Estimates, from a fitted model

Columns: ML-estimated a-axis lattice constant [nm]; ML-estimated heat of formation [eV/atom]; ML-estimated Debye temperature [kelvins]; ML-estimated atomic volume [Å³]
Hf6Sb2Te (space group P-62m, #189) is 0.72 -0.65 218 21.9
CrTe2Se2.96O0.04I (space group F-43m, #216) is 1.08 -0.25 158 29.2
NdFe6Ge6 (space group P6/mmm) is 0.514 -0.29 435 14.29
CaAg4Sb2 (space group R-3m, #166) is 0.467 -0.28 163 22.1
Ca3H2O10S2 (space group P4_32_12, #96) is 0.68 -2.36 433 12.02
HfFeSb2 (space group P-3m1) is 0.399 -0.36 270 20.6
Co1.38MnGa1.62 (space group F-43m, #216) is 0.557 -0.27 396 12.59
BaTi2 (space group Fd-3m, #227) is 0.76 0.12 185 27.4